Estimated by a model fitted to DFT

ML-r²SCAN+rVV10 predicts that a hexagonal Os(10-11)/hexagonal BaAgP(10-12) stack (remark: this method failed a lab check: work of separation) has an ideal work of separation (W<sub>sep</sub>) of 2.62 J/m².
ML-r²SCAN+rVV10 gives a trigonal Li<sub>2</sub>ZrF<sub>6</sub>(10-10)/orthorhombic Ca<sub>2</sub>Sn(100) stack an ideal work of separation (W<sub>sep</sub>) of 0.65 J/m².
ML-r²SCAN+rVV10 predicts that a cubic LaZn(111)/tetragonal TiSb<sub>2</sub>(112) stack has an ideal work of separation (W<sub>sep</sub>) of 2.31 J/m².
ML-r²SCAN+rVV10 gives a tetragonal NbAs(001)/cubic Nb<sub>3</sub>Au(110) stack an ideal work of separation (W<sub>sep</sub>) of 4.54 J/m².
ML-r²SCAN+rVV10 predicts that Fm-3m Ir2P(110) on Fm-3m Tl2PtCl6(110) (remark: this method failed a lab check: work of separation) has an ideal work of separation (W<sub>sep</sub>) of 0.74 J/m².
ML-r²SCAN+rVV10 predicts that a cubic Co(100)/trigonal AlAsO<sub>4</sub>(01-12) stack (remark: this method failed a lab check: work of separation) has an ideal work of separation (W<sub>sep</sub>) of 1.67 J/m².
ML-r²SCAN+rVV10 predicts that a tetragonal NbIr(110)/TiSi<sub>2</sub>(111) (Fddd) stack has an ideal work of separation (W<sub>sep</sub>) of 4.15 J/m².
ML-r²SCAN+rVV10 predicts that Fm-3m NaCl(100) on P-3m1 CaMg2Sb2(0001) has an ideal work of separation (W<sub>sep</sub>) of 0.46 J/m².